These calculated values have been blurred a little, so none is exact

{"formula": "α-quartz silicon dioxide", "sg": "P3_221", "case": "fluorine replacing oxygen next to nitrogen replacing oxygen", "xc": "approximate HSE06", "complex binding energy ((F_O-N_O)′′ formed from F_O′ + N_O′, isolated defects minus complex) [eV]": -0.43}
{"formula": "IGZO", "sg": "P2/m", "case": "gallium on the zinc site next to hafnium replacing indium, ordered alloy", "xc": "approximate HSE06", "complex binding energy (n-type limit, EF = Ec, isolated defects minus complex) [eV]": -0.25}
{"formula": "gallium(III) nitride", "case": "lithium replacing gallium next to hydrogen in an interstitial position", "xc": "approximate HSE06", "complex binding energy (neutral defects, isolated defects minus complex) [eV]": 5}
{"formula": "monoclinic zirconium oxide", "case": "silicon replacing zirconium next to hydrogen in an interstitial position", "xc": "approximate HSE06", "complex binding energy ((Si_Zr-H_i)′ formed from Si_Zr× + H_i′, isolated defects minus complex) [eV]": 1.61}
{"formula": "ordered Hf0.5Zr0.5O2", "sg": "Pc", "case": "aluminum replacing hafnium next to lanthanum replacing hafnium, ordered alloy", "xc": "approximate HSE06", "remark": "the host may rearrange around Al_Hf–La_Hf(+1); the host may rearrange around La_Hf(+1)", "complex binding energy ((Al_Hf-La_Hf)• formed from Al_Hf× + La_Hf•, isolated defects minus complex) [eV]": 1.72}
{"formula": "4H-SiC", "sg": "P63mc", "case": "P on Si's site next to interstitial F", "xc": "approximate HSE06", "complex binding energy ((P_Si-F_i)× formed from P_Si• + F_i′, isolated defects minus complex) [eV]": -0.28}
{"formula": "monoclinic hafnium dioxide", "sg": "P2_1/c", "case": "barium replacing hafnium next to tantalum replacing hafnium", "xc": "approximate HSE06", "complex binding energy (EF = Ev + Eg/2, isolated defects minus complex) [eV]": 0.36}
{"formula": "beta-Ga2O3", "sg": "C2/m", "case": "Hf on Ga's site next to N on O's site", "xc": "approximate HSE06", "complex binding energy (neutral defects, isolated defects minus complex) [eV]": 2.39}